Crystal  Space group  Case  Method  Remark  Result
rhombohedral Al3TiN4(10-11) slab  R-3, no. 148  -  an ML model of the study of adsorption in HSE06+D4 (starting from r2SCAN's structures)  -  E_ads(H) from HSE06+D4 -1.2 eV
AlGaAs2 channel with an a-Nb0.8Y0.2O2.3 dielectric  -  -  ML-r2SCAN with hybrid band edges  a learned potential made the glass; this method failed a lab check  electron barrier height 0.0 eV
Ge (100)/Au5Sn interface  -  -  ML-DFT-r2SCAN  -  γ_int 0.3 J/m²
monoclinic NaLiTlInCl8  P2/c, no. 13  -  ML-r2SCAN+rVV10  -  hole effective mass mp* 5 m0
monoclinic CeCuSe2  P21/c, no. 14  -  ML-DFT-r2SCAN  -  hole effective mass mp* 5 m0
R-3m NaYS2(10-14) on Ia-3 Lu2O3(100)  -  -  ML-r2SCAN+rVV10  this method failed a lab check  ideal work of separation 1.3 J/m²
Ba3CuPtO6  C2/c  -  ML-r2SCANh  -  static dielectric constant κ 13
VIr7  Fm-3m  (111) surface  ML-DFT-r2SCAN  -  r²SCAN ΔE_ads(H) -0.7 eV
tetragonal VPd3  I4/mmm, no. 139  Pd–V exchange defect, charge: 0  ML-DFT-r2SCAN  -  formation energy of a close antisite pair 0.5 eV
Co4Zr4Zn  I4/mmm  -  ML-DFT-r2SCAN  -  shear modulus 56 GPa
monoclinic SnGeOS  Cm, no. 8  -  ML-DFT-r2SCAN  -  bulk modulus B 23 GPa
monoclinic CuAlP2S6  P21/c, no. 14  point defect V_{S}, in the growth that favours it most  ML-r2SCAN+rVV10 with HSE06 band edges  further charges may be stable  defect formation energy with EF halfway between the VBM and CBM 0.9 eV
monoclinic gallium(III) phosphate (GaPO4)  C2/m, no. 12  -  ML-r2SCAN+U  -  static dielectric constant κ 9
tetragonal NaIrO4  I41/a, no. 88  neutral point defect V_{O}, O-rich  ML-DFT-r2SCAN  -  ΔEf 0.7 eV
K2MgGeO4  Pca21  at 300 K  ML-DFT-r2SCAN  -  kL (no isotope scattering) 1.3 W/(m K)
rhombohedral GdLuI6  R3, no. 146  -  ML-r2SCAN+rVV10  -  hole effective mass mp* 1.3 m0
BaAg5 (0001) deposited on ZrTe3 (001)  -  -  ML-r2SCAN+rVV10  this method failed a lab check  ideal work of separation 1.1 J/m²
tetragonal RbSi2O3(PO4)  P42/m, no. 84  -  ML-DFT-HSE06  -  predicted energy band gap 6.8 eV
orthorhombic Ba2Ru2P5  Cmce, no. 64  -  ML-DFT-r2SCAN  -  bulk modulus B 88 GPa
rhombohedral Sc2PS  R-3m, no. 166  -  ML-r2SCAN+rVV10  -  unscreened plasma frequency 5.0 eV
amorphous In25Ta20Sb9Se46  -  -  ML-r2SCAN+rVV10  a learned potential made the glass  density ρ 7.1 g/cc
As2O5 (110)/SrNiF6 (11-20)  -  -  ML-r2SCAN+rVV10 with HSE06 band edges  -  VBO (As2O5 relative to SrNiF6) 1.8 eV
tetragonal Ru2ZrSi  I4/mmm, no. 139  -  ML-DFT-r2SCAN  -  predicted energy band gap 0.1 eV
Te-As-Sn glass (30 at.% As and 7 at.% Sn, balance Te)  -  -  ML-r2SCAN+rVV10  a learned potential made the glass  density ρ 5.6 g/cc
tetragonal Rb3Ge9Sb2Te15As  I-42m, no. 121  -  ML-r2SCAN+rVV10  -  isotopically pure average lattice thermal conductivity at room temperature (r2SCAN, BTE) 0.32 W/(m K)
amorphous B45Si26Sc15Zr14 oxide  -  -  ML-r2SCAN with HSE06's shift  a learned potential made the glass; this method failed a lab check  predicted optical band gap (Tauc) 5.9 eV
AlGaSb (Al content 43.75%)/In0.3125Al0.5Ga0.1875As interface, strained to InAs0.5625P0.4375 (001)  -  -  ML-HSE06+SOC  this method failed a lab check  CBO (In0.3125Al0.5Ga0.1875As relative to Al0.4375Ga0.5625Sb) -0.6 eV
aluminum boron silicon oxide glass (Al0.85B0.11Si0.04O1.52)  -  -  ML-r2SCAN+rVV10  a learned potential made the glass  energy of formation ΔEf -3.1 eV atom⁻¹
tetragonal Sc4Si2O7S3  I41/amd, no. 141  point defect S_{O}, in the growth that favours it most  ML-r2SCAN with HSE06 band edges  further charges may be stable  defect formation energy with EF halfway between the VBM and CBM 1.7 eV
4H-SiC channel with an a-La0.5Sm0.5O1.09N0.27 dielectric  -  -  ML-r2SCAN with hybrid band edges  a learned potential made the glass; this method failed a lab check; 4f levels left out  electron barrier height -0.3 eV
monolayer PtSe2 on Al(100)  -  -  ML-r2SCAN+rVV10  -  Wad (unrelaxed) 0.6 J/m²
3C-SiC (110)/Hf5Sn3 interface  -  -  ML-r2SCAN with HSE06 band edges  this method failed a lab check  Ec − EF at the interface 0.4 eV